Machine-learning estimates, not calculations

| compound | theory | remark | ideal work of separation (W$_{sep}$) [J m-2] |
|---|---|---|---|
| LaSn$_{3}$ (110)/Ni$_{2}$Si (100) | estimated r2SCAN+rVV10 | - | 2.6 |
| ZnSnSb$_{2}$ (110)/AgI (110) | estimated r2SCAN+rVV10 | - | 0.7 |
| LiNbO$_{2}$ (0001)/CaCO$_{3}$ (0001) | estimated r2SCAN+rVV10 | - | 0.8 |
| Sn (101)/AuSn (0001) | estimated r2SCAN+rVV10 | - | 1.8 |
| LiAlGe (110)/cubic C (100) | estimated r2SCAN+rVV10 | - | 3.4 |
| β-W (110)/Sc$_{5}$Ge$_{3}$ (10-10) | estimated r2SCAN+rVV10 | - | 3.6 |
| TbHg (111)/V (110) | estimated r2SCAN+rVV10 | - | 3.1 |
| VB (111)/NdOBr (001) | estimated r2SCAN+rVV10 | this method failed a lab check: work of separation | 0.4 |
| Fm-3m Cu(100) on Pnma IrGe(001) | estimated r2SCAN+rVV10 | - | 2.8 |
| Pd$_{4}$Se (001)/SrMg$_{2}$As$_{2}$ (0001) | estimated r2SCAN+rVV10 | this method failed a lab check: work of separation | 2.4 |
| P6/mmm YCu5(0001) on P6/mmm LaCu2(10-10) | estimated r2SCAN+rVV10 | - | 3 |
| R-3m LiPb(11-20) on I-4 Ti3Ge(110) | estimated r2SCAN+rVV10 | - | 1.6 |